Estimates for ideal, clean interfaces

We ran ML-r2SCAN+rVV10 on magnesium hydride (110) (P42/mnm) grown on potassium chloride (110) (Fm-3m) and found that its work of interfacial separation is 0.5 J m⁻². We ran ML-r2SCAN+rVV10 on silver indium selenide (101) (I-42d) grown on copper indium oxide (01-12) (R-3m) and found that its work of interfacial separation is 0.7 J m⁻². When rhodium silicide (100) (P213) grown on lanthanum monotelluride (100) (Fm-3m) is calculated with ML-r2SCAN+rVV10, the work of interfacial separation is 2 J m⁻². We ran ML-r2SCAN+rVV10 on scandium monoselenide (100) (Fm-3m) grown on CaGa2As2 (10-14) (R-3m) (remark: this method failed a lab check: work of separation) and found that its work of interfacial separation is 0.9 J m⁻². We ran ML-r2SCAN+rVV10 on the carbon (111) (diamond type)/nickel monoaluminide (110) interface (remark: this method failed its lab check) and found that its work of separation (WoS) is 1.2 J m⁻². When tungsten monoboride (001) (I41/amd) grown on neodymium oxide (01-11) (P-3m1) is calculated with ML-r2SCAN+rVV10 (remark: this method failed a lab check: work of separation), the work of interfacial separation is 1.5 J m⁻². When Fm-3m PrH2(111) on I4/mcm Ta2Si(211) is calculated with ML-r2SCAN+rVV10, the work of interfacial separation is 2.3 J m⁻². When HZO (110) (P-1) [baddeleyite (110)] grown on titanium dioxide (110) (P42/mnm) is calculated with ML-r2SCAN+rVV10, the work of interfacial separation is 1 J m⁻².